Values estimated by a neural network (not simulated directly)

When Al3PdNa (Pnma, no. 62) is calculated with ML-r2SCAN, the lowest plasma frequency ωp is 2.6 eV.
We ran ML-r2SCAN on ZnRhTi6 (R-3, no. 148) and found that its reflectivity for light of wavelength 550 nm is 59 %.